Machine-learning estimates, not calculations

Crystal; Case; Method; Remark; Result
polar orthorhombic HfO2; Sn on Hf's site next to Sr on Hf's site; ML-HSE06; shallow levels aren't counted; +1/0 thermodynamic level below the CBM 5.42 eV
monoclinic ZrO2; complex of nickel replacing a zirconium atom and the zirconium vacancy; ML-estimated HSE06; shallow levels aren't counted; E_C − ε(-2/-3) 2.95 eV
α-quartz SiO2; complex of interstitial F and an extra, interstitial N atom; surrogate HSE06; shallow levels aren't counted; 0/-1 level below the conduction band minimum 3.1 eV
rutile SnO2; C on O's site next to W on Sn's site; surrogate HSE06; shallow levels aren't counted; transition level below conduction band (+1/0) 0.59 eV
quartz-type GeO2; Hf occupying one Ge site and an extra Fe atom between lattice sites on neighbouring sites; ML-estimated HSE06; shallow levels aren't counted; +2/+1 level below the conduction band minimum 3.36 eV
bulk 2H-WS2; Ga substituting for W next to the C_S substitutional defect; ML-predicted HSE06; shallow levels aren't counted; transition level below conduction band (-2/-3) 0.4 eV
diamond (C); single Cu interstitial immediately neighbouring an extra Fe atom between lattice sites; estimated HSE06; shallow levels aren't counted; ε(+1/0) measured down from the conduction band edge 2.09 eV
α-Al2O3; beryllium replacing an aluminum atom next to a nickel atom at an interstitial site; ML-HSE06; shallow levels aren't counted; charge transition level (0/-1) below the conduction band minimum 3.14 eV